Rough figures, taken from calculations and perturbed at random.

In the approximate r²SCAN description of the Sc-on-Al or Sc-on-Ga substitutional defect at the interface of Al0.5Ga0.5As on (001) GaAs (0.78×10¹⁴ per cm²), the interface segregation energy with respect to a bulk-like site in GaAs is -0.15 eV.
Our approximate r²SCAN estimate of the interfacial segregation energy (Ge bulk reference) for Si_Ge at the GaAs/Ge(001) heterointerface (1.55×10¹⁴ per cm²) is about -0.08 eV.
This section concerns the Sb-on-As or Sb-on-P substitutional defect at the interface of In0.5Ga0.5As on (001) InP (1.43×10¹⁴ per cm²), whose interface segregation energy with respect to a bulk-like site in In0.5Ga0.5As in approximate r²SCAN is 0.1 eV.
Within the approximate HSE approximation, the interface segregation energy with respect to a bulk-like site in Al0.25Ga0.75N for substitutional C on the N site at the Al0.25Ga0.75N/GaN(0001) interface (2.85×10¹⁴ per cm²) takes the value -0.3 eV.
Approximate r²SCAN puts the interface segregation energy with respect to a bulk-like site in AlN for Mn in place of Al or Ga at the interface of AlN on GaN(0001) (2.85×10¹⁴ per cm²) (remark: a nearly equal site gives another shift) at -0.03 eV.
The entry for the O-on-As or O-on-P substitutional defect at the interface of In0.5Ga0.5P on (001) GaAs (1.56×10¹⁴ per cm²) records the approximate HSE interface segregation energy with respect to a bulk-like site in GaAs as -0.52 eV.
For the interfacial segregation energy (Si bulk reference) for the Si0.75Ge0.25/Si(001) heterostructure with an interfacial Ge or Si atom replaced by Al (0.84×10¹⁴ per cm²) (remark: the alloy is an ordered stand-in), the approximate r²SCAN value is -0.2 eV.
Based on approximate r²SCAN, the interface segregation energy with respect to a bulk-like site in Al0.5Ga0.5As for the Fe-on-Al or Fe-on-Ga substitutional defect at the interface of Al0.5Ga0.5As on (001) GaAs (1.56×10¹⁴ per cm²) is estimated at about -0.1 eV.
Our approximate r²SCAN estimate of the interface segregation energy with respect to a bulk-like site in In0.5Ga0.5P for the Te-on-As or Te-on-P substitutional defect at the interface of In0.5Ga0.5P on (001) GaAs (0.78×10¹⁴ per cm²) is -0.05 eV.
With approximate r²SCAN, the interfacial segregation energy (Si bulk reference) for Al_Ge or Al_Si at the Ge/Si(111) interface (1.95×10¹⁴ per cm²) is -0.63 eV.
Checked the approximate r²SCAN interfacial segregation energy (Si bulk reference) for Sn_Ge or Sn_Si at the Ge/Si(111) interface (1.95×10¹⁴ per cm²) and got about -0.09 eV.
With approximate r²SCAN, the interface segregation energy with respect to a bulk-like site in GaN for Sn in place of Al or Ga at the interface of AlN on GaN(0001) (0.71×10¹⁴ per cm²) is 0.25 eV.
For F_i at the Ge/Si(110) heterointerface (0.8×10¹⁴ per cm²), the interfacial segregation energy (Ge bulk reference) expected from approximate r²SCAN is 0.20 eV.
[approximate HSE] The interface segregation energy with respect to a bulk-like site in In0.5Al0.5As for Cu_i at the In0.5Al0.5As/InP(001) heterointerface (1.43×10¹⁴ per cm²) is about 0.0 eV.
The approximate r²SCAN result for the interface segregation energy with respect to a bulk-like site in GaAs of substitutional Bi on the As site at the Al0.25Ga0.75As/GaAs(001) interface (1.56×10¹⁴ per cm²) is 0.06 eV.
The approximate r²SCAN value of the interface segregation energy with respect to a bulk-like site in Si0.5Ge0.5 for the Si0.5Ge0.5/Si(001) heterostructure with an interfacial Ge or Si atom replaced by Tl (0.84×10¹⁴ per cm²) (remark: the alloy is an ordered stand-in) is about 0.13 eV.
Applied to the Si0.5Ge0.5/Si(111) heterostructure with an interfacial Ge or Si atom replaced by Bi (1.95×10¹⁴ per cm²) (remark: the alloy is an ordered stand-in), approximate HSE gives the interface segregation energy with respect to a bulk-like site in Si0.5Ge0.5 as -0.04 eV.
